Output of a DFT surrogate for real and hypothetical materials (not first-principles results)

[ML-r2SCAN] ordered In₀.₅Ga₁.₅O₃ (P1̄): average linear thermal expansion coefficient at 300 K = 5.1 ppm/K